Surrogate-model predictions for known or invented materials (not simulated directly).

ML-r2SCAN+rVV10 run on scandium(0001) coating on dititanium nitride (101) (anti-rutile structure) (remark: this method failed a lab check) finished: ideal work of separation = 3.28 J/m2
ML-r2SCAN+rVV10 run on Pt(111) on NiSi2(110) (fluorite structure) (remark: this method failed a lab check) finished: ideal work of separation = 4.20 J/m2
ML-r2SCAN+rVV10 run on sodium(110) coating on molybdenum disilicide (101) (molybdenum disilicide structure) (remark: this method failed a lab check) finished: ideal work of separation = 1.51 J/m2
ML-r2SCAN+rVV10 run on lead(111) coating on lead(II) oxide (001) (litharge structure) (remark: this method failed a lab check) finished: ideal work of separation = 0.33 J/m2
ML-r2SCAN+rVV10 run on bismuth(0001) coating on Ga-terminated Ti2GaC(0001) (211 MAX structure) (remark: this method failed a lab check) finished: ideal work of separation = 0.80 J/m2
ML-r2SCAN+rVV10 run on tin(100) coating on aluminum phosphate (10−12) (berlinite structure) (remark: this method failed a lab check) finished: ideal work of separation = 0.28 J/m2
ML-r2SCAN+rVV10 run on iron(110) coating on hafnium oxide (001) (tetragonal zirconia structure) (remark: this method failed a lab check) finished: ideal work of separation = 1.79 J/m2
ML-r2SCAN+rVV10 run on zinc(0001) coating on disilicon dinitride oxide (010) (sinoite structure) (remark: this method failed a lab check) finished: ideal work of separation = 1.14 J/m2
ML-r2SCAN+rVV10 run on rhodium(111) coating on hafnium carbide (110) (rock salt structure) (remark: this method failed a lab check) finished: ideal work of separation = 5.07 J/m2
ML-r2SCAN+rVV10 run on tantalum(110) coating on diniobium carbide (01−11) (anti-CdI2 structure) (remark: this method failed a lab check) finished: ideal work of separation = 4.53 J/m2
ML-r2SCAN+rVV10 run on potassium(110) coating on zirconia(101) (tetragonal zirconia structure) (remark: this method failed a lab check) finished: ideal work of separation = 0.41 J/m2
ML-r2SCAN+rVV10 run on Be(0001) on MgTiO3(0001) (ilmenite structure) (remark: this method failed a lab check) finished: ideal work of separation = 0.58 J/m2
ML-r2SCAN+rVV10 run on rhodium(111) coating on alumina(0001) (corundum structure) (remark: this method failed a lab check) finished: ideal work of separation = 1.30 J/m2
ML-r2SCAN+rVV10 run on indium(101) coating on lanthanum scandate (100) (orthorhombic perovskite structure) (remark: this method failed a lab check) finished: ideal work of separation = 0.78 J/m2
ML-r2SCAN+rVV10 run on Pt(001) on TaSi2(10−11) (C40 structure) (remark: this method failed a lab check) finished: ideal work of separation = 4.90 J/m2
ML-r2SCAN+rVV10 run on strontium(111) coating on strontium fluoride (111) (fluorite structure) (remark: this method failed a lab check) finished: ideal work of separation = 0.44 J/m2